Estimates, from a fitted model

At ambient conditions the ML-estimated thermal conductivity of HgSiO3 is 2.7 W/m·K.
RT ML-estimated formation enthalpy of ZrCo3: -0.28 eV per atom
What's the ML-estimated static dielectric constant ε_s of Gd0.8Bi0.2FeO3? It's 30.
Table 1. Selected properties of Sn0.83Mg0.17S. ML-estimated band gap: 1.37 electronvolts
Li2Zn(MoO4)2 features an ML-estimated highest Raman-active frequency of 930 cm⁻¹.
Similarly, the ML-estimated band gap of TiGe3F10 is 3.48 eV.
The ML-estimated shear modulus of K2TcP3F21 takes the value 9.4 GPa.
For the model, Be3Si0.1N1.9 gets an ML-estimated band-gap energy of 4.1 electronvolts.
Working with Yb7Zn3S13I? Remember its ML-estimated fundamental gap is 1.8 electronvolts.
The ML-estimated thermal conductivity of BeAl1.98S0.02O4 is 22 W/mK (room temperature).
Nominal ML-estimated volume per atom of Na9Zr2V3O16: 13.96 Å³/atom
The standard ML-estimated refractive index n of Y0.47Zr0.53O1.893 is 2.03.
We note that K5HoZnCl10 has an ML-estimated band gap of 6.03 electron-volts.
Si2S3 — ML-estimated formation enthalpy: -0.81 eV/at.
The ML-estimated Debye θ of Lu4Zn5Si6 lies near 340 K.
At room temperature the ML-estimated E_g of C0.8N0.2 (space group Fd-3m) is approximately 3.78 electronvolts.